Machine-learning estimates for known or invented materials (not simulated directly).

## Al7InN8 (space group Cm), vacancy-mediated aluminum self-diffusion, ion charge: 3, path: the easiest
ML-r2SCAN on a learned potential's paths results
diffusion barrier: 2.27 eV